# ML estimates for real and hypothetical materials

- amorphous Al2O3/TiO2-doped SiO2 (10.5 mol% Al2O3 and 5.5 mol% TiO2): ML-r2SCAN (remark: a learned potential made the glass) predicted bandgap energy with band tails included 3.5 eV
- Ce2Y8P7Pd7 in P-6m2, No. 187: ML-r2SCAN (remark: without LO-TO splitting) highest optical phonon frequency at Γ 294 cm^-1
- crystalline HfIrC2 on amorphous HfSiO4: ML-r2SCAN (remark: a learned potential made the glass) rigid work of separation 1.3 J/m^2
- Pt3Sn(111) on a Nb2C(0001) (anti-CdI2 type) substrate: ML-r2SCAN+rVV10 (remark: this method failed a lab check) W_sep 4.9 J/m^2
- amorphous Ti0.65La0.35OxNy (N/(N+O) = 0.07): ML-r2SCAN+rVV10 (remark: a learned potential made the glass) gravimetric density 5.0 g/cc
- Ni8C3OAs4 in R-3m, No. 166: ML-r2SCAN modulus of elasticity in shear 48 GPa
- In0.8125Ga0.1875As/GaAs0.8125P0.1875, coherently strained to (001)-oriented GaAs: ML-HSE06+SOC (remark: this method failed a lab check) valence band discontinuity ΔEv (positive if higher in In0.8125Ga0.1875As) 0.3 eV
- In(SeO3)Cl in C2/c, (001) surface, from the bulk band edges: ML-HSE06 valence band maximum below the vacuum level 8.3 eV
- Ba12BiV7O32 in Cm: ML-HSE06 optical permittivity ε_opt 3.4
- amorphous Ni76Bi13Zr9Nb2: ML-r2SCAN (remark: a learned potential made the glass) gravimetric density 9.6 g/cc
- Sr2NiAuN in P4/mmm, No. 123: ML-PBEsol predicted band gap 0.0 eV
- monolayer PtSe2 on Ru(11-20): ML-r2SCAN+rVV10 with HSE06 band edges (remark: this method failed a lab check) Ec − EF at the interface 1.5 eV
- copper(II) tantalate in Pbcn, No. 60, V_Ta^0, Ta-rich regime: ML-r2SCAN formation enthalpy 14.5 eV
- CuNbO4 in C2/m, No. 12, H_i: ML-HSE06 (remark: further charges may be stable) (+/0) thermodynamic transition level above the valence band edge 1.4 eV
- Rh2SbTe2 in P63/mmc, (10-10) surface: ML-r2SCAN r2SCAN-calculated adsorption energy E_ads for CO -1.3 eV
- ordered InAs0.5P0.5(10-1) in P2_1/m, No. 11: ML-r2SCAN surface formation energy 0.6 J/m^2
- SrGd9NbO14 in P2/m, No. 10: ML-r2SCAN ΔEf -3.4 eV per atom
- K2Sn2Se3 in P2_13, No. 198, V_Se^0, Se-rich regime: ML-r2SCAN formation enthalpy 2.3 eV
- NiB contact on Ga2AsSb(001): ML-r2SCAN interfacial energy 0.8 J/m^2
- Cmcm ZrSi2(010) on Pnma ScAlO3(100): ML-r2SCAN+rVV10 (remark: this method failed a lab check) W_sep 1.9 J/m^2
- Ta3NiB5 in P-62c, No. 190, V_Ta^0, Ta-rich regime: ML-r2SCAN formation enthalpy 2.5 eV
- AgGaGeO4 in P21/c, (021) surface: ML-r2SCAN valence band maximum below the vacuum level 6.2 eV
- a-Al2O3 with a crystalline Nb3MoC4 metal gate, interfacial oxygen 4.5 nm⁻²: ML-r2SCAN (remark: a learned potential made the glass; this method failed a lab check) effective work function of the metal on the dielectric 4.3 eV
- Ni2In-type strontium dihydride: ML-r2SCAN modulus of elasticity in shear 26 GPa